According to ML-DFT (r2SCAN), tetragonal Cd₂HgGeSe₄ (I4̄2m) has a hole density of states mass of 1.43 m_e. According to ML-r²SCAN+rVV10, tetragonal Ba₄IrS₃ (I4/mmm) has an interband ε2 (0.5 eV) of 3.16. At the ML-r²SCAN with spin–orbit coupling level, Rb3AgS2 (Ibam) shows a conduction spin splitting of 0.0 meV. At the ML-r²SCAN+U level, SrCaMnMoO5 (C2) (at 300 K) shows a lattice thermal conductivity of 2.81 W/(m K).